Surrogate-model predictions

Formula	Space group	Case	Functional	Remark	Result
rhombohedral perovskite lanthanum aluminum oxide	-	W–Fe complex (W_Al–Feᵢ)	ML-predicted DFT-HSE06	shallow levels aren't counted	(5+/4+) charge transition level above the VBM 1.71 eV
aluminium arsenide	-	Cl–vacancy complex (Cl_As–V_Al)	ML-predicted DFT-HSE06	-	complex binding energy for neutral defects (positive = bound) 3.66 eV
monoclinic gallia	-	Zn–O complex (Zn_Ga–Oᵢ)	surrogate DFT-HSE06	shallow levels aren't counted	(1−/3−) charge transition level above the VBM 3.7 eV
alpha-aluminium oxide	-	Ca–Fe complex (Ca_Al–Fe_Al)	ML-estimated DFT-HSE06	shallow levels aren't counted	(0/1−) charge transition level above the VBM 1.76 eV
4H-carborundum	P6₃mc, no. 186	Sb–O complex (Sb_Si–Oᵢ)	ML-DFT-HSE06	-	complex binding energy for neutral defects (positive = bound) 0.11 eV
diamond cubic Si	Fd-3m	Zr on Si's site next to interstitial Li	estimated DFT-HSE06	-	complex binding energy for neutral defects (positive = bound) 0.18 eV
α-quartz SiO2	P3221	C on Si's site next to interstitial C	ML-DFT-HSE06	shallow levels aren't counted	(1−/2−) charge transition level above the VBM 6 eV
zinc-blende SiGe	F4̄3m, no. 216	In–Cu complex (In_Si–Cuᵢ), an ordered alloy	ML-DFT-HSE06	-	complex binding energy for Fermi level in the middle of the gap (positive = bound) 0.47 eV
beta-trisilicon tetranitride	P6₃/m, no. 176	Zn–O complex (Zn_Si–Oᵢ)	surrogate DFT-HSE06	-	complex binding energy for (Zn_Si–Oᵢ) (q = -1) from Zn_Si (q = -1) + Oᵢ (q = 0) (positive = bound) 0.73 eV
indium gallium zinc oxide	P2/m, no. 10	S–Si complex (S_O–Si_Ga), an ordered alloy	ML-predicted DFT-HSE06	-	complex binding energy for (S_O–Si_Ga) (q = +1) from S_O (q = 0) + Si_Ga (q = +1) (positive = bound) -0.19 eV
BAs	F-43m	vanadium migration by the interstitial mechanism, zinc-blende, charge 0	ML-DFT-r2SCAN	-	migration barrier 1.71 eV
fluorite-type nickel disilicide	-	vacancy-mediated F diffusion on the Si sublattice	ML-DFT-r2SCAN	-	migration barrier 1.64 eV
hafnium zirconate	Pc, no. 7	Si–K complex (Si_Hf–Kᵢ), an ordered alloy	surrogate DFT-HSE06	-	complex binding energy for Fermi level in the middle of the gap (positive = bound) 0.83 eV
ferroelectric orthorhombic hafnium dioxide	-	As–F complex (As_Hf–Fᵢ)	ML-predicted DFT-HSE06	shallow levels aren't counted	(0/2−) charge transition level below the CBM 2.58 eV
zircon-type ZrSiO₄	-	Li–Se complex (Li_Si–Se_O)	ML-estimated DFT-HSE06	-	complex binding energy for (Li_Si–Se_O) (q = +2) from Li_Si (q = 0) + Se_O (q = +2) (positive = bound) 4.85 eV
cubic Y2O3	Ia-3	Sn on Y's site next to interstitial F	ML-DFT-HSE06	-	complex binding energy for (Sn_Y–Fᵢ) (q = +1) from Sn_Y (q = +1) + Fᵢ (q = 0) (positive = bound) 0.08 eV
rutile stannic oxide	-	As–Nb complex (As_O–Nb_Sn)	ML-DFT-HSE06	-	complex binding energy for (As_O–Nb_Sn) (q = +6) from As_O (q = +5) + Nb_Sn (q = +1) (positive = bound) -0.9 eV
germanium	-	Pt–S complex (Pt_Ge–S_Ge)	estimated DFT-HSE06	shallow levels aren't counted	(1+/0) charge transition level below the CBM 0.57 eV
aluminium nitride	-	Hf–Nb complex (Hf_Al–Nb_Al)	estimated DFT-HSE06	-	complex binding energy for Fermi level in the middle of the gap (positive = bound) -0.47 eV
h-BN	P63/mmc	Sb on B's site next to Zr on B's site	ML-estimated DFT-HSE06	-	complex binding energy for (Sb_B–Zr_B) (q = 0) from Sb_B (q = 0) + Zr_B (q = 0) (positive = bound) 1.05 eV
gallium(III) nitride	-	Mn–Y complex (Mn_Ga–Y_Ga)	ML-DFT-HSE06	-	complex binding energy for neutral defects (positive = bound) 0.24 eV
2H-tungsten(IV) selenide	P6₃/mmc, no. 194	K–Cl complex (K_W–Clᵢ)	ML-DFT-HSE06	-	complex binding energy for (K_W–Clᵢ) (q = -2) from K_W (q = -3) + Clᵢ (q = +1) (positive = bound) 1.78 eV
zinc-blende ZnS	-	vacancy-mediated Si diffusion on the Zn sublattice, neutral charge state	ML-predicted DFT-HSE06	-	migration barrier 2.12 eV
rhombohedral lithium metatantalate	-	Sbᵢ migration, 5+ charge state	estimated DFT-r2SCAN	-	migration barrier 3.47 eV
2H-MoS2	P63/mmc	Ga on Mo's site next to Ti on Mo's site	ML-DFT-HSE06	-	complex binding energy for Fermi level at the conduction band minimum (positive = bound) -1.62 eV
zinc(II) selenide	-	Feᵢ migration, 2+ charge state	estimated DFT-r2SCAN	-	migration barrier 0.67 eV
cubic diamond (carbon)	-	Cl–N complex (Cl_C–N_C)	estimated DFT-HSE06	-	complex binding energy for (Cl_C–N_C) (q = -1) from Cl_C (q = 0) + N_C (q = -1) (positive = bound) 4.03 eV
WC-type tantalum mononitride	-	vacancy-mediated Mg diffusion on the N sublattice	ML-DFT-r2SCAN	-	migration barrier 4.59 eV
HfSiO4	I41/amd	Mg on Hf's site next to Sn on Hf's site	estimated DFT-HSE06	-	complex binding energy for (Mg_Hf–Sn_Hf) (q = 0) from Mg_Hf (q = 0) + Sn_Hf (q = 0) (positive = bound) 0.12 eV
indium(III) phosphide	-	F–F complex (F_P–Fᵢ)	surrogate DFT-HSE06	-	complex binding energy for neutral defects (positive = bound) 2.42 eV
α-stannous oxide	-	Ti–Cl complex (Ti_Sn–Clᵢ)	estimated DFT-HSE06	shallow levels aren't counted	(1+/1−) charge transition level above the VBM 0.47 eV
fluorite-type cobalt disilicide	-	Heᵢ migration	surrogate DFT-r2SCAN	-	migration barrier 0.28 eV